Rough figures, taken from calculations and perturbed at random

[approximate DFT-HSE06] ordered Hf0.5Zr0.5O2 [Pc], nearest-neighbor Va_Zr–Ta_Hf pair, alloy with ordered site occupancy (remark: Ta_Hf–v_Zr(+1) can rearrange into a lower defect; the host may rearrange around Ta_Hf–v_Zr(+1); the host may rearrange around Ta_Hf–v_Zr(0); Ta_Hf–v_Zr can rearrange into a lower defect): (+/0) level relative to the valence band maximum = 1.53 eV
[approximate DFT-HSE06] HfO2 [Pca21], Sr on Hf's site next to Y on Hf's site: (-/3-) level relative to the valence band maximum = 2.23 eV
[approximate DFT-HSE06] 4H-SiC [P63mc], S on C's site next to S on C's site: (+/0) level relative to the valence band maximum = 2.74 eV
[approximate DFT-HSE06] α-Al2O3 [R-3c], Ca on Al's site next to Ga on Al's site: (0/-) level relative to the valence band maximum = 0.81 eV
[approximate DFT-HSE06] wurtzite AlN [P6_3mc], nearest-neighbor Zr_Al–O_N pair: (-/2-) level relative to the valence band maximum = 4.56 eV
[approximate DFT-HSE06] beta-Ga2O3, nearest-neighbor In_Ga–Ca_Ga pair: (+/0) level relative to the valence band maximum = 0.26 eV